Machine-learning estimates, not calculations

Fd-3m LaNi2(100) on Fm-3m Al(100) / surrogate r2SCAN+rVV10 / work of separation: 3.12 J/m²
Fm-3m NdSb(100) on F-43m BP(100) / surrogate r2SCAN+rVV10 (remark: this method failed a lab check: work of separation) / work of separation: 2.06 J/m²
Pm-3m LaMg(110) on Pm-3m HfRu(110) / surrogate r2SCAN+rVV10 / work of separation: 2.71 J/m²
P63/mmc Hf(10-11) on Cmcm ScGe2(021) / surrogate r2SCAN+rVV10 / work of separation: 3.39 J/m²
orthorhombic vanadium monoboride (010)/cubic titanium nitride (100) interface / surrogate r2SCAN+rVV10 / work of separation: 5.95 J/m²
monoclinic aluminum niobate (110)/cubic lead sulfide (110) interface / surrogate r2SCAN+rVV10 / work of separation: 0.66 J/m²
sodium (110) in contact with hafnium germanate (001) (scheelite type) / surrogate r2SCAN+rVV10 (remark: this method failed a lab check: a work of adhesion's change between two substrates) / work of separation: 1.62 J/m²
orthorhombic barium cerate (010)/pyrite-type platinum diarsenide (100) interface / surrogate r2SCAN+rVV10 / work of separation: 1.14 J/m²
Cmc21 Ag5SbS4(110) on P63/mmc BN(0001) / surrogate r2SCAN+rVV10 / work of separation: 0.26 J/m²
cubic lead selenide (100)/orthorhombic barium bromide (100) interface / surrogate r2SCAN+rVV10 / work of separation: 0.29 J/m²
face-centered cubic aluminum (100)/tetragonal manganese dioxide (100) interface / surrogate r2SCAN+rVV10 (remark: this method failed a lab check: work of separation) / work of separation: 3.71 J/m²
CsCl-type TiTc (110)/body-centered cubic tantalum (110) interface / surrogate r2SCAN+rVV10 / work of separation: 5.02 J/m²
hexagonal tungsten carbide (11-20)/body-centered cubic potassium (111) interface / surrogate r2SCAN+rVV10 / work of separation: 1.24 J/m²
hexagonal magnesium (0001)/CrVO4-type indium vanadate (010) interface / surrogate r2SCAN+rVV10 (remark: this method failed a lab check: work of separation) / work of separation: 1.99 J/m²
hexagonal Mo$_{2}$GaC (0001)/hexagonal molybdenum ditelluride (0001) interface / surrogate r2SCAN+rVV10 (remark: this method failed a lab check: work of separation) / work of separation: 1.96 J/m²
cubic yttrium dodecaboride (100)/bixbyite holmium oxide (100) interface / surrogate r2SCAN+rVV10 (remark: this method failed a lab check: work of separation) / work of separation: 1.47 J/m²
β-Co (100)/tetragonal manganese aluminum (001) interface / surrogate r2SCAN+rVV10 / work of separation: 4.52 J/m²
rhombohedral barium hexafluorogermanate (01-12)/tetragonal tellurium dioxide (100) interface / surrogate r2SCAN+rVV10 / work of separation: 0.46 J/m²
R-3m Bi2Te2Se(0001) on F-43m GaSb(111)B / surrogate r2SCAN+rVV10 / work of separation: 0.33 J/m²
cubic bismuth stannate (110)/hexagonal lithium peroxide (11-20) interface / surrogate r2SCAN+rVV10 / work of separation: 0.86 J/m²
cubic scandium trialuminide (111)/ζ-Fe2N-type divanadium carbide (110) interface / surrogate r2SCAN+rVV10 / work of separation: 3.49 J/m²
I41/a SrMoO4(112) on P-6m2 GaSe(0001) / surrogate r2SCAN+rVV10 / work of separation: 0.26 J/m²
tetragonal tin dioxide (110)/trirutile-type magnesium bismuthate (110) interface / surrogate r2SCAN+rVV10 / work of separation: 2.72 J/m²
trigonal silver subfluoride (10-10)/B3 beryllium telluride (100) interface / surrogate r2SCAN+rVV10 (remark: this method failed a lab check: work of separation) / work of separation: 2.38 J/m²